Machine-learning estimates, not calculations

Calculations on a complex of substitutional Hf on the Ga sublattice and an extra, interstitial H atom in wurtzite GaN (space group P63mc) with ML-estimated HSE06 yield a binding energy (positive if they attract) (Hf_Ga(+1) + H_i(-1) → Hf_Ga–H_i(0)) of 1.19 eV. With estimated HSE06, we obtain for the nearest-neighbour pair of an extra Cr atom between lattice sites and an interstitial Cl atom in silicon an association energy for Cl_i(0) + Cr_i(0) → Cl_i–Cr_i(0) of 1.07 eV.